Task: estimate the ML-r²SCAN+rVV10 with HSE06 band edges result for interstitial H in TiS2 in R-3m (in the growth that favours it most) (remark: further charges may be stable).
Answer: formation energy with the Fermi level at midgap 0.77 eV

Task: estimate the ML-r²SCAN with hybrid band edges result for the interface between AlSmO$_3$ and InP (remark: a learned potential made the glass; this method failed a lab check; 4f levels left out).
Answer: CBO (AlSmO$_3$ − InP) 2.66 eV

Task: estimate the ML-r2SCAN result for V$_2$PdPt in Cmmm, no. 65.
Answer: G-modulus 106 GPa

Task: estimate the ML-r2SCAN result for amorphous CoGaNi (atomic ratio Co:Ga:Ni = 92:5:3) (remark: a learned potential made the glass).
Answer: mass density ρ$_m$ 8.85 g/cm³

Q: What does ML-r²SCAN+rVV10 give for SiAg$_{14}$Te$_2$Se$_{21}$ in P2$_1$, no. 4?
A: The electron effective mass is 0.47 mₑ.

Q: What does ML-r2SCAN give for amorphous Sb oxynitride with 20% N (remark: a learned potential made the glass)?
A: The energy of formation is -1.39 eV atom⁻¹.

Task: estimate the ML model of a dielectric-dependent hybrid with spin–orbit coupling result for LaGaO3/PbTi0.75Ge0.25O3 on GdScO3(001) (remark: this method failed a lab check).
Answer: CBO (PbTi$_{0.75}$Ge$_{0.25}$O$_3$ − LaGaO$_3$) -2.02 eV

Q: What does ML-r2SCAN give for LiSbC$_4$O$_8$ in Pnma, no. 62?
A: The electron effective mass is 5.0 mₑ.

Task: estimate the ML-r²SCAN with hybrid band edges result for the interface between Ga$_2$Ge$_2$O$_7$ and 4H-SiC (remark: a learned potential made the glass; this method failed a lab check).
Answer: CBO (Ga$_2$Ge$_2$O$_7$ − 4H-SiC) -0.53 eV

Task: estimate the ML-r²SCAN+rVV10 result for Al and In on each other's sites in AlInSn3Sb2As8 in P21/m (charge: 0).
Answer: swap energy ΔE$_{swap}$ for two nearby atoms -0.11 eV

Q: What does ML-r2SCAN give for La$_{10}$Mg$_2$Al$_7$Co in P4mm, no. 99?
A: The formation enthalpy is -0.29 eV atom⁻¹.

Q: What does ML-r2SCAN give for Sc$_6$Ni$_{12}$Ge$_7$C$_2$Se in Cm, no. 8?
A: The electron-phonon resistivity at 300 K is 65 μΩ·cm.